Crystal & Symmetry & Case & Functional & Lattice thermal conductivity in 100 nm grains [W/(m K)] \\
\hline
AsCoO$_4$ & I4$_1$md, #109 & for T = 300 K & ML-r2SCAN+U & 20.6 \\
Fe$_2$K$_4$O$_5$ & P2$_1$/c, #14 & for T = 300 K & ML-r2SCAN+U & 1.41 \\
AsN$_3$P$_2$Sr$_6$Zn$_3$ & P$\bar{4}$b2, #117 & for T = 300 K & ML-r2SCAN+rVV10 & 2.02 \\
FrNdS$_2$ & R$\bar{3}$m, #166 & for T = 300 K & ML-r2SCAN+rVV10 & 2.19 \\
CsGdMnS$_3$ & Cmcm, #63 & for T = 300 K & ML-r2SCAN+rVV10 & 1.58 \\
CaMnO$_8$S$_2$ & R$\bar{3}$, #148 & for T = 300 K & ML-r2SCAN+U & 1.40 \\
LiO$_3$V & P$\bar{1}$, #2 & for T = 300 K & ML-r²SCAN & 2.20 \\
H$_4$Rb$_2$Zn & Pnma, #62 & for T = 300 K & ML-r²SCAN & 0.92 \\
Li$_9$NSe$_3$ & Pm$\bar{3}$m, #221 & for T = 300 K & ML-r²SCAN & 2.16 \\
O$_{12}$P$_4$Te & C2/c, #15 & for T = 300 K & ML-r²SCAN & 1.80 \\
F$_4$H$_2$Ra & Fddd, #70 & for T = 300 K & ML-r²SCAN & 1.24 \\
K$_2$O$_2$Pd & Immm, #71 & for T = 300 K & ML-r²SCAN & 5.8 \\